Estimates, from a fitted model

Columns: ML-estimated volume per atom [Å³/atom]; ML-estimated shear modulus [GPa]
Co2AuN3 is 10.80, 75
KNi₂S₉ is 21.4, 14.2
Rb₂Dy₂P₂Se₆ is 29.3, 13.9
Rb3NaP4H2O13 is 14.66, 16.6
Gd₂Sb₂Si is 26.7, 37.9
Co₀.₈₅Fe₀.₁₅Si₂ is 12.84, 76
HPN₂ is 9.59, 57
LiCuLaNi₂O₁₁ is 12.64, 32.5
Cs₁₀AlBi₆I₄Br₂₇ is 39.2, 7.0
O₂₀H₁₂N₄S₂Se₂ is 10.48, 9.7
BaY₂NiS₅ is 22.1, 36.1
NaZnB3O6 is 11.20, 26.1
Br₅H₈F₄N₂O is 15.03, 4.79
Ho₂AlVCu₂ is 18.72, 35.8
ErH₂C₃S₅N₉ is 16.46, 7.7
BaFe(GeO3)2 is 14.04, 38.6
Ca₂MgSO₆ is 11.53, 59
Li3BrN2O6 is 12.75, 12.5
tetragonal NaYSe₄O₁₀ (P4₂/nbc) is 15.55, 18.0
LuBiRu is 22.0, 45.9
CaBe₂As₂O₈ is 11.63, 46.4
Gd₂Cu is 25.7, 19.3
Cu1.4Eu3Pd0.6Sn7 is 25.4, 26.5
LuGdAg7S9P is 21.2, 17.7